Values estimated by a neural network for materials that may not exist (not first-principles results):

Crystal; Space group; Theory; Result
(1 0 0) Ni3SnBi surface; Pnma; ML-r2SCAN; E_vac − EF 4.38 eV
cesium strontium chloride (CsSrCl3); Pm-3m; ML-r2SCAN; electron band mass 0.39 m₀